# Estimates from a network trained on simulations (not first-principles results)

According to ML-r²SCAN, the a-SiO2/a-HfO2 interface with Sn–Ta oxide interlayer (cation ratio 75:25) (remark: a learned potential made the glass; this method failed a lab check; the HfO2 is largely crystalline) has a threshold voltage shift ΔVth of -0.092 V.
According to ML-r²SCAN, amorphous SiO2/HfO2 with an oxide layer of 75% Al and 25% U (remark: a learned potential made the glass; this method failed a lab check; the HfO2 is largely crystalline) has a threshold voltage shift ΔVth of 0.090 V.
At the ML-r²SCAN level, amorphous SiO2/HfO2 with an oxide layer of 75% Na and 25% In (remark: a learned potential made the glass; this method failed a lab check; the HfO2 is largely crystalline) shows a threshold voltage shift ΔVth of -1.331 V.
According to ML-r²SCAN, amorphous SiO2/HfO2 with an oxide layer of 75% Mo and 25% U (remark: a learned potential made the glass; this method failed a lab check; the HfO2 is largely crystalline) has a threshold voltage shift ΔVth of -0.240 V.
According to ML-r²SCAN, the a-SiO2/a-HfO2 interface with Sr–Al oxide interlayer (cation ratio 75:25) (remark: a learned potential made the glass; this method failed a lab check; the HfO2 is largely crystalline) has a threshold voltage shift ΔVth of -0.889 V.
According to ML-r²SCAN, amorphous SiO2/HfO2 with an oxide layer of 75% P and 25% Sr (remark: a learned potential made the glass; this method failed a lab check; the HfO2 is largely crystalline) has a threshold voltage shift ΔVth of -0.615 V.
At the ML-r²SCAN level, the a-SiO2/a-HfO2 interface with In–Th oxide interlayer (cation ratio 75:25) (remark: a learned potential made the glass; this method failed a lab check; the HfO2 is largely crystalline) shows a threshold voltage shift ΔVth of -0.157 V.
At the ML-r²SCAN level, the a-SiO2/a-HfO2 interface with Na–Ti oxide interlayer (cation ratio 75:25) (remark: a learned potential made the glass; this method failed a lab check; the HfO2 is largely crystalline) shows a threshold voltage shift ΔVth of -1.326 V.
At the ML-r²SCAN level, the a-SiO2/a-HfO2 interface with Nb–Ra oxide interlayer (cation ratio 75:25) (remark: a learned potential made the glass; this method failed a lab check; the HfO2 is largely crystalline) shows a threshold voltage shift ΔVth of -0.558 V.
At the ML-r²SCAN level, amorphous SiO2/HfO2 with an oxide layer of 75% Ag and 25% Mg (remark: a learned potential made the glass; this method failed a lab check; the HfO2 is largely crystalline) shows a threshold voltage shift ΔVth of -0.859 V.
At the ML-r²SCAN level, amorphous SiO2/HfO2 with an oxide layer of 75% Pm and 25% In (remark: a learned potential made the glass; this method failed a lab check; the HfO2 is largely crystalline) shows a threshold voltage shift ΔVth of -0.462 V.
According to ML-r²SCAN, the a-SiO2/a-HfO2 interface with Be–Gd oxide interlayer (cation ratio 50:50) (remark: a learned potential made the glass; this method failed a lab check; the HfO2 is largely crystalline) has a threshold voltage shift ΔVth of -0.230 V.
According to ML-r²SCAN, the a-SiO2/a-HfO2 interface with Sn–Gd oxide interlayer (cation ratio 75:25) (remark: a learned potential made the glass; this method failed a lab check; the HfO2 is largely crystalline) has a threshold voltage shift ΔVth of -0.120 V.
At the ML-r²SCAN level, the a-SiO2/a-HfO2 interface with Sm–Ga oxide interlayer (cation ratio 75:25) (remark: a learned potential made the glass; this method failed a lab check; the HfO2 is largely crystalline) shows a threshold voltage shift ΔVth of -0.390 V.
According to ML-r²SCAN, the a-SiO2/a-HfO2 interface with Ho–Ga oxide interlayer (cation ratio 50:50) (remark: a learned potential made the glass; this method failed a lab check; the HfO2 is largely crystalline) has a threshold voltage shift ΔVth of -0.152 V.
According to ML-r²SCAN, amorphous SiO2/HfO2 with an oxide layer of 50% Sm and 50% Ba (remark: a learned potential made the glass; this method failed a lab check; the HfO2 is largely crystalline) has a threshold voltage shift ΔVth of -1.003 V.
According to ML-r²SCAN, the a-SiO2/a-HfO2 interface with Ag–Pm oxide interlayer (cation ratio 50:50) (remark: a learned potential made the glass; this method failed a lab check; the HfO2 is largely crystalline) has a threshold voltage shift ΔVth of -0.860 V.
At the ML-r²SCAN level, a-SiO2/a-HfO2 (Y oxide layer, 3.6×10¹⁴ cations cm⁻²) (remark: a learned potential made the glass; this method failed a lab check; the HfO2 is largely crystalline) shows a threshold voltage shift ΔVth of -0.389 V.
According to ML-r²SCAN, a stack with Ho oxide between amorphous SiO2 and amorphous HfO2 (remark: a learned potential made the glass; this method failed a lab check; the HfO2 is largely crystalline) has a threshold voltage shift ΔVth of -0.340 V.
At the ML-r²SCAN level, a stack with Tl oxide between amorphous SiO2 and amorphous HfO2 (remark: a learned potential made the glass; this method failed a lab check; the HfO2 is largely crystalline) shows a threshold voltage shift ΔVth of -1.157 V.
At the ML-r²SCAN level, the a-SiO2/a-HfO2 interface with Sm–Mo oxide interlayer (cation ratio 75:25) (remark: a learned potential made the glass; this method failed a lab check; the HfO2 is largely crystalline) shows a threshold voltage shift ΔVth of -0.380 V.
At the ML-r²SCAN level, the a-SiO2/a-HfO2 interface with Dy–Ag oxide interlayer (cation ratio 75:25) (remark: a learned potential made the glass; this method failed a lab check; the HfO2 is largely crystalline) shows a threshold voltage shift ΔVth of -0.685 V.
At the ML-r²SCAN level, the a-SiO2/a-HfO2 interface with Li–Mg oxide interlayer (cation ratio 50:50, total cation dose 10.9×10¹⁴ cm⁻²) (remark: a learned potential made the glass; this method failed a lab check; the HfO2 is largely crystalline) shows a threshold voltage shift ΔVth of -0.658 V.
At the ML-r²SCAN level, the a-SiO2/a-HfO2 interface with Ta–Y oxide interlayer (cation ratio 75:25) (remark: a learned potential made the glass; this method failed a lab check; the HfO2 is largely crystalline) shows a threshold voltage shift ΔVth of -0.167 V.